Estimates, from a fitted model

# ML-estimated average atomic volume [Å³]; ML-estimated highest phonon frequency [THz]; ML-estimated total thermal conductivity [W/(m K)]; ML-estimated melting temperature T_m [kelvins]; ML-estimated shear modulus [GPa]
Ir2H5Pt2SO6 is 10.34 54 5.7 1000 34.2
C10H11ClO is 9.94 98 2.67 410 4.24
Bi4La2O9 is 16.67 19 1.10 1500 34.6
Eu2Ni3B5 is 12.33 22 13.0 1700 79
Ag6GeF12 is 14.52 16 0.84 760 14.2
SmB2ClO4 is 13.01 43 3.51 1400 41.7
RuRh0.3V2.7O9 is 14.17 29 3.38 1300 32.0
Sr5TiH5Br3 is 21.5 27 1.57 1200 21.2
N2SeO2Cl2 is 20.5 45 1.31 300 5.9
Sr4SbPO is 28.2 10 1.16 1700 31.9
Ca3Ni2As2H4CO14 is 10.80 64 1.72 1300 37.1
K3P5H8Te4O24 is 12.67 65 1.37 790 18.9
Ba5FeIr2As11 is 25.2 8.5 1.00 1400 29.1
Ba2SH13C6Cl2O11 is 11.62 92 1.43 600 10.2
Cs2SbO6 is 19.65 26 1.20 960 10.5
Na3GdP2O8 is 12.35 33 1.93 1400 37.5
Cl8Cu2O3Se2Ti2 is 22.2 21 0.98 570 10.1
CaGeBi6S12 is 24.6 10 0.58 1100 19.8
OsClO is 16.53 21 12.3 1100 36.2
PrCo3B2 is 11.57 18 28.9 1800 105
GaNaS2 (No. 166) is 20.8 11 2.80 1200 21.9
Ir2Mo4O11 is 11.46 24 18.2 1500 87
Na2GeBr6 is 30.5 7.8 0.63 590 5.9
C6H18O6OsP3Te6 (No. 15) is 14.70 93 1.50 540 6.8